{"compound": "GaSb/Al₀.₆₂₅Ga₀.₃₇₅As₀.₀₆₂₅Sb₀.₉₃₇₅, pseudomorphic on InP(001)", "method": "ML-HSE06 + SOC", "remark": "this method failed a lab check", "hole barrier from the first layer into the second [eV]": 0.3}
{"compound": "Na2Nd2Hf3O10", "space_group": "I4/mmm", "method": "ML-r²SCAN+U", "remark": "4f levels left out", "predicted band gap [eV]": 4.2}
{"compound": "NaSc(PO₄)F", "space_group": "C2/m", "method": "ML-HSE", "electronic permittivity": 2.7}
{"compound": "La₆CuSb₂", "space_group": "P6̄2m", "method": "ML-r²SCAN+rVV10", "plasma frequency [eV]": 1.8}
{"compound": "amorphous La34As14Sb13Te39", "method": "ML-r²SCAN+rVV10", "remark": "a learned potential made the glass", "formation energy [eV/atom]": -1.0}
{"compound": "AlTlInSnF₇", "space_group": "Cm", "method": "ML-HSE", "electronic permittivity": 3.2}
{"compound": "trigonal GeO₂ (101̄1) on trigonal Sm₂O₂Se (011̄1)", "method": "ML-r²SCAN+rVV10 with HSE06 band edges", "remark": "4f levels left out", "valence offset (film less substrate) [eV]": -3.2}
{"compound": "Sr₂NiRhGa₂", "space_group": "Pmc2₁", "method": "ML-r²SCAN", "shear modulus [GPa]": 24}
{"compound": "tetragonal BiOBr (001) on cubic AlSb (110), fit 2", "method": "ML-r²SCAN+rVV10 with HSE06 band edges", "valence offset (film less substrate) [eV]": -2.8}
{"compound": "tetragonal Ga₂AsP (001) [zincblende (100)] on top of orthorhombic LiC (112), fit 2", "method": "ML-r²SCAN+rVV10", "remark": "this method failed a lab check", "work of separation [J/m²]": 0.8}
{"compound": "K in an hcp Co matrix (T = 850 K)", "method": "ML-r²SCAN", "free energy of segregation to grain boundaries [eV]": -1.7}
{"compound": "Al0.0625Ga0.9375Sb/Zn0.9375Cd0.0625Te on GaSb(110)", "method": "ML-HSE06 + SOC", "remark": "this method failed a lab check", "electron barrier from the first layer into the second [eV]": 0.5}